Learned estimates of DFT results for real and hypothetical materials.

We ran ML-DFT (r2SCAN) on BaRh<sub>4</sub>ScSi<sub>4</sub> (No. 123) and found that its Debye temperature θ<sub>D</sub> is 399 K.